ML-HSE06 hybrid DFT gives CaY2S2F4 (I4/mmm) an estimated band gap of 2.69 eV.

ML-r²SCAN with HSE06 band edges gives the point defect O_S in Sr₃CeS₇ (strontium cerium sulfide) (Imm2) (under the most favorable growth conditions for the defect) (remark: further charges may be stable) a formation energy with the Fermi level at midgap of 1.12 eV.

ML-r2SCAN meta-GGA predicts that intermetallic Mg₂YRh₅Sn₂ (P4/mbm) has an estimated band gap of 0.00 eV.

ML-r²SCAN, from the Fermi surface gives intermetallic WNiPd (C2/c) a direction-averaged plasma frequency of 4.57 eV.

ML-r²SCAN+rVV10 predicts that BiSn₃Cu₃Sc₂Te₉ (P6₃mc) has a bulk modulus B0 of 50.0 GPa.

ML-r2SCAN meta-GGA gives TlAgCd₂Te₄ (thallium silver cadmium telluride) (Pmn2₁) a r2SCAN electronic dielectric constant of 9.9.

ML-r²SCAN+D3 predicts that amorphous Si56S44 (remark: a learned potential made the glass) has a formation energy per atom (ΔEf) of -0.38 eV atom⁻¹.

ML-r²SCAN+rVV10 predicts that C2/m CuAl(001) on I-42m NiSi3P4(102) (remark: this method failed a lab check) has a work of separation W_sep of 1.93 J/m2.